Surrogate-model predictions

Formula  System  Theory  Result
alpha-alumina  Hf(Al)-P(O) pair  surrogate HSE06  binding energy (positive if they attract) (Hf_Al(+1) + P_O(+2) → Hf_Al–P_O(+3)) -0.31 eV
4H-silicon carbide  N(Si)-Li(i) pair  estimated HSE06  binding energy (positive if they attract) (N_Si(+1) + Li_i(+1) → N_Si–Li_i(+2)) 0.21 eV